Surrogate-model predictions

Compound & Functional & Remark & Work of separation W$_{sep}$ [J m-2] \\
\hline
La(111) on YSi(010) (CrB structure) & ML-estimated r2SCAN+rVV10 & this method has passed no lab check, and failed one on pairs that react & 1.78 \\
film of Li (111) (Im-3m) on Na$_{3}$P (0001) (P6$_{3}$/mmc) & ML-estimated r2SCAN+rVV10 & this method failed a lab check: work of separation & 0.93 \\
Fm-3m Pd(111) on Pm-3m HoTl(111) & ML-estimated r2SCAN+rVV10 & - & 3.67 \\
film of CrO$_{2}$ (101) (P4$_{2}$/mnm) on Tm (10-10) (P6$_{3}$/mmc) & ML-estimated r2SCAN+rVV10 & - & 5.05 \\
film of LaH$_{2}$ (111) (Fm-3m) on NdOBr (001) (P4/nmm) & ML-estimated r2SCAN+rVV10 & this method failed a lab check: work of separation & 0.48 \\
P-3m1 Ta2C(0001) on P63/mcm Hf5Si3(0001) & ML-estimated r2SCAN+rVV10 & - & 4.81 \\
film of CdAs$_{2}$O$_{6}$ (10-12) (P-31m) on CaO (100) (Fm-3m) & ML-estimated r2SCAN+rVV10 & - & 1.07 \\
Fm-3m TaC(100) on Fm-3m KBr(100) & ML-estimated r2SCAN+rVV10 & this method failed a lab check: work of separation & 0.44 \\
R-3m PtCoO2(0001) on Cmcm Zr3AlN(001) & ML-estimated r2SCAN+rVV10 & - & 6.25 \\
film of Nb$_{3}$Sn (111) (Pm-3n) on Bi$_{3}$Se$_{4}$ (0001) (R-3m) & ML-estimated r2SCAN+rVV10 & - & 2.78 \\
Fm-3m CoSi2(111) on P63mc ZnO(0001)B & ML-estimated r2SCAN+rVV10 & this method failed a lab check: work of separation & 2.39 \\
film of TlInSe$_{2}$ (211) (I4/mcm) on CaCN$_{2}$ (01-12) (R-3m) & ML-estimated r2SCAN+rVV10 & - & 0.55 \\
film of SiO$_{2}$ (01-11) (P3$_{2}$21) on Ag$_{2}$O (100) (Pn-3m) & ML-estimated r2SCAN+rVV10 & - & 1.53 \\
Pm-3m CuAu3(100) on Pnma LaInO3(100) & ML-estimated r2SCAN+rVV10 & this method failed a lab check: work of separation & 1.35 \\
film of YSi$_{2}$ (001) (I4$_{1}$/amd) on Fe$_{4}$N (111) (Pm-3m) & ML-estimated r2SCAN+rVV10 & - & 3.66 \\
film of SnSe (100) (Pnma) on KLaTe$_{2}$ (01-12) (R-3m) & ML-estimated r2SCAN+rVV10 & - & 0.27 \\
film of Sn (110) (I4$_{1}$/amd) on Bi$_{2}$S$_{3}$ (100) (Pnma) & ML-estimated r2SCAN+rVV10 & this method failed a lab check: work of separation & 0.41 \\
Fe (110)/NbB (111) (CrB structure) & ML-estimated r2SCAN+rVV10 & this method has passed no lab check, and failed one on pairs that react & 4.55 \\
film of Al (100) (Fm-3m) on ScB$_{12}$ (100) (Fm-3m) & ML-estimated r2SCAN+rVV10 & - & 2.7 \\
film of PdSi (111) (Pnma) on NbGe$_{2}$ (10-10) (P6$_{2}$22) & ML-estimated r2SCAN+rVV10 & - & 2.61 \\
film of Al (111) (Fm-3m) on NiSb (10-11) (P6$_{3}$/mmc) & ML-estimated r2SCAN+rVV10 & - & 2.45 \\
I4/mmm NbGa3(101) on Fd-3m LuIr2(100) & ML-estimated r2SCAN+rVV10 & - & 3.66 \\
film of BaAl$_{2}$O$_{4}$ (0001) (P6$_{3}$22) on ZnGeO$_{3}$ (0001) (R-3) & ML-estimated r2SCAN+rVV10 & - & 2.59 \\
film of Ta$_{2}$B (001) (I4/mcm) on Mg (0001) (P6$_{3}$/mmc) & ML-estimated r2SCAN+rVV10 & - & 2.51 \\
film of K$_{3}$AuO (110) (Pm-3m) on YAlO$_{3}$ (100) (Pnma) & ML-estimated r2SCAN+rVV10 & - & 1.43 \\
film of HgIn (01-12) (R-3m) on Al (110) (Fm-3m) & ML-estimated r2SCAN+rVV10 & - & 1.2 \\
film of Ti$_{3}$AlC (100) (Pm-3m) on Pt (100) (Fm-3m) & ML-estimated r2SCAN+rVV10 & - & 5.41 \\
Ag (001)/NaTaO$_{3}$ (010) (orthorhombic perovskite structure) & ML-estimated r2SCAN+rVV10 & this method failed a lab check: a work of adhesion's change between two substrates & 0.57 \\
Ti(0001) on Y2SiO5(−111) (X2 oxyorthosilicate structure) & ML-estimated r2SCAN+rVV10 & this method failed a lab check: a work of adhesion's change between two substrates & 1.98 \\
Pm-3m FeNi3(111) on Cmcm Hf3AlN(010) & ML-estimated r2SCAN+rVV10 & - & 4.47 \\
P-62m Pt2Ge(10-10) on Pm-3m FeNi3(100) & ML-estimated r2SCAN+rVV10 & - & 4.36 \\
film of FeSn (0001) (P6/mmm) on SrIn$_{2}$P$_{2}$ (0001) (P6$_{3}$/mmc) & ML-estimated r2SCAN+rVV10 & this method failed a lab check: work of separation & 1.96 \\